Estimates from a network trained on simulations for real and hypothetical materials:

ML-DFT-r2SCAN gives melt-quenched amorphous Fe0.59Co0.22B0.19 (remark: a learned potential made the glass) a mass per unit volume of 7.6 g cm⁻³.
ML-DFT-r2SCAN predicts that RbBaBi (P4/nmm) (temperature: 300) has an isotropic average of the lattice thermal conductivity tensor at 300 K without isotopic disorder (phonon Boltzmann equation, r2SCAN meta-GGA) of 0.7 W/m·K.
ML-DFT-r2SCAN predicts that Na2AgPaS4 (P2/m) has an average electron effective mass of 7 m₀.
ML-DFT-r2SCAN predicts that Rh in contact with GaSb(100) has an interface energy of -0.5 J m-2.
ML-r2SCAN+rVV10 with HSE06 band edges predicts that a hexagonal SrIn2P2(0001)/tetragonal Bi2O2Se(112) stack has a valence band offset (SrIn2P2 relative to Bi2O2Se) of 1.3 eV.
ML-r2SCAN+rVV10 predicts that cubic ZnSe(110) covered by cubic KZnF3(110) (remark: this method failed a lab check) has an ideal work of separation (W_sep) of 0.8 J m-2.
ML-DFT-r2SCAN predicts that glassy Ge0.06As0.09S0.85 (remark: a learned potential made the glass) has a static dielectric constant ε0 of 5.4.
ML-DFT-r2SCAN predicts that tetragonal Ca2PdZn4Ga3 (P-4m2, #115) has an electrical resistivity at 300 K of 20 μΩ-cm.
ML-r2SCAN+rVV10 gives the (10-14) surface of Ba2NF (R-3m) (from the bulk band edges) an ionisation energy of 2.2 eV.
ML-r2SCAN with HSE06 band edges gives antisite Nb on the Ga sublattice (Nb_{Ga}) in tetragonal Cd2GaNbO6 (I4/m, #87) (at the allowed chemical potentials that minimize its formation energy) (remark: further charges may be stable) a formation energy for EF in the middle of the band gap of -1.7 eV.
ML-r2SCAN with HSE06 band edges gives C incorporated on the O sublattice (C_{O}) in monoclinic Zn2WO4 (C2/c, #15) (remark: further charges may be stable) an acceptor level (0/-) above Ev of 0.4 eV.
ML-DFT-r2SCAN predicts that melt-quenched amorphous Fe0.74Co0.17Y0.09 (remark: a learned potential made the glass; the modulus is about 15% above a fully relaxed glass's) has an elastic modulus (E) of 122 GPa.
ML-DFT-r2SCAN predicts that the (10-12) hexagonal Be19SiN10S2 surface (P63/mmc, #194) has a surface energy γ of 1.4 J m-2.
ML-r2SCAN with HSE06 band edges gives Al incorporated on the Ge sublattice (Al_{Ge}) in trigonal BaCu2GeS4 (P3121, #152) (remark: further charges may be stable) an acceptor level (0/-) above Ev of 0.2 eV.
ML-DFT-HSE06 predicts that orthorhombic Na2PdSeS (Cmc21, #36) has an optical permittivity ε_opt of 6.0.
ML-DFT-r2SCAN predicts that W as a dilute alloying solute in hexagonal Cu (P63/mmc, #194) has a dissolution energy from the elemental solute of 2.5 eV.